Estimates, from a fitted model

Hint: K3Er2I9 has an ML-estimated band gap of 3.44 eV.
In the case of Cu₃As₀.₇₉Sb₀.₂₁S₄, the room-temperature ML-estimated fundamental band gap is 1.3 eV.